# Values estimated by a neural network for possibly hypothetical materials

compound & functional & result \\
\hline
interface of In0.875Al0.125P0.9375Sb0.0625 with InAlSb (18.75% In), strained to InP (001) & ML-HSE06 + SOC & estimated band gap of In0.1875Al0.8125Sb 0.9 eV \\
interface of InGaAs (37.5% In) with Al0.75Ga0.25P0.6875Sb0.3125, strained to GaAs (001) & ML-HSE06 + SOC & estimated band gap of Al0.75Ga0.25P0.6875Sb0.3125 1.4 eV \\
interface of InAlAs (50% In) with Al0.625Ga0.375As0.625Sb0.375, strained to In0.5Al0.5As (001) & ML-HSE06 + SOC & estimated band gap of Al0.625Ga0.375As0.625Sb0.375 1.5 eV \\
interface of InAlAs (43.75% In) with AlGaAs (87.5% Al), strained to InP (001) & ML-HSE06 + SOC & estimated band gap of Al0.875Ga0.125As 1.6 eV \\
interface of AlGaAs (87.5% Al) with In0.6875Al0.3125As0.6875P0.3125, strained to GaAs0.9375Sb0.0625 (001) & ML-HSE06 + SOC & estimated band gap of In0.6875Al0.3125As0.6875P0.3125 1.4 eV \\
interface of InGaAs (18.75% In) with In0.75Al0.25As0.8125Sb0.1875, strained to GaAs (001) & ML-HSE06 + SOC & estimated band gap of In0.75Al0.25As0.8125Sb0.1875 0.7 eV \\
interface of AlAsSb (81.25% Sb) with AlGaSb (68.75% Al), strained to AlAs0.375Sb0.625 (001) & ML-HSE06 + SOC & estimated band gap of Al0.6875Ga0.3125Sb 1.1 eV \\
interface of In0.6875Ga0.3125As0.5P0.5 with CdSSe (25% Se), strained to InP (001) & ML-HSE06 + SOC & estimated band gap of CdS0.75Se0.25 1.8 eV \\
interface of AlAs with GaAsP (12.5% P), strained to AlP0.75Sb0.25 (001) & ML-HSE06 + SOC & estimated band gap of GaAs0.875P0.125 1.4 eV \\
interface of MgSTe (18.75% Te) with CdS, strained to CdS0.6875Se0.3125 (001) & ML-HSE06 + SOC & estimated band gap of CdS 2.1 eV \\
AlAs0.4375P0.5625/Al0.625Ga0.375As on AlAs0.375P0.625(001) & ML-HSE06 + SOC & estimated band gap of Al0.625Ga0.375As 1.7 eV \\
interface of AlGaN (50% Al) with MgZnO (12.5% Mg), strained to ZnO (10−10) & ML-HSE06 + SOC & estimated band gap of Mg0.125Zn0.875O 2.9 eV \\
In0.8125Ga0.1875As0.4375P0.5625/Hg0.1875Cd0.8125S0.875Se0.125 on InP(001) & ML-HSE06 + SOC & estimated band gap of Hg0.1875Cd0.8125S0.875Se0.125 1.6 eV \\
interface of SiGe (12.5% Ge) with InAlAs (62.5% In), strained to InP (001) & ML-HSE06 + SOC & estimated band gap of In0.625Al0.375As 1.1 eV \\
interface of In0.625Ga0.375As0.125P0.875 with Al0.25Ga0.75As0.8125Sb0.1875, strained to InP (001) & ML-HSE06 + SOC & estimated band gap of Al0.25Ga0.75As0.8125Sb0.1875 1.0 eV \\
interface of InGaN (6.25% In) with GaN, strained to In0.125Ga0.875N (0001) & ML-HSE06 + SOC & estimated band gap of GaN 3.0 eV \\
interface of GaAs with GaAsSb (87.5% Sb), strained to InP (110) & ML-HSE06 + SOC & estimated band gap of GaAs0.125Sb0.875 0.59 eV \\
interface of ZnS with AlGaSb (75% Al), strained to InAs (001) & ML-HSE06 + SOC & estimated band gap of Al0.75Ga0.25Sb 1.3 eV \\
interface of In0.9375Al0.0625As0.875Sb0.125 with InAlAs (25% In), strained to InP (001) & ML-HSE06 + SOC & estimated band gap of In0.25Al0.75As 1.8 eV \\
interface of AlAsSb (87.5% Sb) with GaAsP (31.25% P), strained to InP (001) & ML-HSE06 + SOC & estimated band gap of GaAs0.6875P0.3125 0.7 eV \\
interface of InSb with InGaSb (37.5% In), strained to GaSb (001) & ML-HSE06 + SOC & estimated band gap of In0.375Ga0.625Sb 0.34 eV \\
InAs/In0.125Al0.875As0.375Sb0.625 on In0.625Al0.375As(001) & ML-HSE06 + SOC & estimated band gap of In0.125Al0.875As0.375Sb0.625 1.4 eV \\
interface of InAs with GaAs, strained to InAs (001) & ML-HSE06 + SOC & estimated band gap of GaAs 0.30 eV \\
interface of ZnSeTe (31.25% Te) with AlAs, strained to In0.5625Al0.4375P (001) & ML-HSE06 + SOC & estimated band gap of AlAs 2.0 eV \\
interface of In0.5Al0.5As0.8125Sb0.1875 with InP, strained to GaAs (001) & ML-HSE06 + SOC & estimated band gap of InP 1.4 eV \\
interface of InGaAs (31.25% In) with AlAsP (37.5% P), strained to GaAs (110) & ML-HSE06 + SOC & estimated band gap of AlAs0.625P0.375 2.0 eV \\
interface of Br0.5Sn0.5 with Si, strained to Si0.75Ge0.25 (001) & ML-HSE06 + SOC & estimated band gap of Si 1.0 eV \\
interface of InAsP (81.25% P) with InAs0.0625P0.4375Sb0.5, strained to GaSb (001) & ML-HSE06 + SOC & estimated band gap of InAs0.0625P0.4375Sb0.5 0.44 eV \\
interface of InGaN (6.25% In) with MgZnO (37.5% Mg), strained to InN (10−10) & ML-HSE06 + SOC & estimated band gap of Mg0.375Zn0.625O 1.5 eV \\
In0.9375Al0.0625P/MgS0.4375Se0.5625 on Si(001) & ML-HSE06 + SOC & estimated band gap of MgS0.4375Se0.5625 2.9 eV \\
interface of InAsSb (25% Sb) with InAlAs (87.5% In), strained to In0.375Al0.625As (001) & ML-HSE06 + SOC & estimated band gap of In0.875Al0.125As 0.64 eV \\
interface of GaAsSb (68.75% Sb) with In0.3125Al0.5Ga0.1875As0.625P0.375, strained to InP (110) & ML-HSE06 + SOC & estimated band gap of In0.3125Al0.5Ga0.1875As0.625P0.375 1.5 eV \\